{"formula": "NpAlLaO6", "sg": "P-31c", "xc": "ML-r²SCAN+U", "hole effective mass [m_0]": 16.2}
{"formula": "NPO4 on a GaN substrate", "xc": "ML-r²SCAN with hybrid band edges", "remark": "a learned potential made the glass; this method failed a lab check", "CBO (insulator relative to the semiconductor) [eV]": 3.19}